SrCa2Hg3Mo3O15 [Cmm2] by ML-HSE06 => electronic dielectric constant 3.69
Rb2Na6Ca3UCl24 [P-1, #2] by ML-HSE06 => electronic dielectric constant 2.61
osmium tetrachloride (OsCl4) [Cmmm, #65] by ML-HSE06 => electronic dielectric constant 4.32
Sr2Zr7O16 [R-3, #148] by ML-HSE06 => electronic dielectric constant 4.20
Li2Cd3GeTe4S2 [P-1, #2] by ML-HSE06 => electronic dielectric constant 6.21
LiZnInF6 [P42nm] by ML-r²SCAN => electronic contribution to the dielectric constant from r2SCAN 2.27
LaTiAsO6 [P312, #149] by ML-r²SCAN => electronic dielectric constant 4.29
Sb2Pd(SeO3)4 [P21/c] by ML-HSE06 => electronic dielectric constant 3.52
KLi2Sb [Fm-3m, #225] by ML-HSE06 => electronic dielectric constant 6.50
MgTi8Hg6Ge3O27 [P2_1/c, #14] by ML-r²SCAN => electronic contribution to the dielectric constant from r2SCAN 5.43
Mg15SiSe6S10 [R3m, #160] by ML-r²SCAN => electronic contribution to the dielectric constant from r2SCAN 4.70
NaLu2VO6 [I41/a] by ML-HSE06 => electronic dielectric constant 3.84